Machine-learning estimates, not calculations

ML-HSE run on hexagonal boron nitride, oxygen-niobium pair (O_i–Nb_B) (remark: shallow levels aren't counted) finished: E(0/-) - E_VBM = 3.32 eV
ML-estimated HSE run on tetragonal strontium titanium oxide in I4/mcm, nickel-beryllium pair (Ni_i–Be_Sr) (remark: shallow levels aren't counted) finished: E(+/0) - E_VBM = 2.94 eV
surrogate HSE run on monoclinic HfO2 in P21/c, Ba on Hf's site next to Se on O's site (remark: shallow levels aren't counted) finished: E(4+/2+) - E_VBM = 1.37 eV
surrogate HSE run on wurtzite AlN in P63mc, Br on N's site next to a vacancy of Al (remark: shallow levels aren't counted) finished: E(0/-) - E_VBM = 2.65 eV
surrogate HSE run on CaF2 in Fm-3m, Ag on Ca's site next to Ga on Ca's site (remark: shallow levels aren't counted) finished: E(2+/+) - E_VBM = 0.88 eV
ML-estimated HSE run on hexagonal La2O3 in P-3m1, Zr on La's site next to interstitial Co (remark: shallow levels aren't counted) finished: E(-/2-) - E_VBM = 4.91 eV
ML-estimated HSE run on bixbyite indium sesquioxide, gallium-calcium pair (Ga_In–Ca_In) (remark: shallow levels aren't counted) finished: E(0/-) - E_VBM = 0.9 eV
estimated HSE run on wurtzite GaN in P63mc, As on Ga's site next to Ta on Ga's site (remark: shallow levels aren't counted) finished: E(2+/+) - E_VBM = 2.4 eV
estimated HSE run on zinc-blende Si0.5Ge0.5, manganese-phosphorus pair (Mn_i–P_Ge), alloy in an ordered configuration (remark: shallow levels aren't counted) finished: E(2+/+) - E_VBM = 0.41 eV
ML-predicted HSE run on sphalerite zinc telluride, niobium-chlorine pair (Nb_Zn–Cl_Te) (remark: shallow levels aren't counted) finished: E(2+/+) - E_VBM = 0.84 eV
ML-estimated HSE run on cubic zinc(II) selenide, indium-germanium pair (In_Zn–Ge_Zn) (remark: shallow levels aren't counted) finished: E(3+/+) - E_VBM = 1.04 eV
estimated HSE run on 3C-carborundum, pair made of a fluorine interstitial defect and vanadium replacing silicon (remark: shallow levels aren't counted) finished: E(0/-) - E_VBM = 1.5 eV
surrogate HSE run on cubic Y2O3 in Ia-3, Hf on Y's site next to Sr on Y's site (remark: shallow levels aren't counted) finished: E(+/0) - E_VBM = 0.37 eV
surrogate HSE run on wurtzite ZnO in P63mc, Y on Zn's site next to a vacancy of Zn (remark: shallow levels aren't counted) finished: E(+/0) - E_VBM = 0.33 eV
estimated HSE run on ZB indium(III) phosphide, hydrogen-titanium pair (H_i–Ti_In) (remark: shallow levels aren't counted) finished: E(+/0) - E_VBM = 1.06 eV
ML-estimated HSE run on orthorhombic disilicon dinitride oxide in Cmc2_1, yttrium-titanium pair (Y_Si–Ti_Si) (remark: shallow levels aren't counted) finished: E(+/0) - E_VBM = 0.65 eV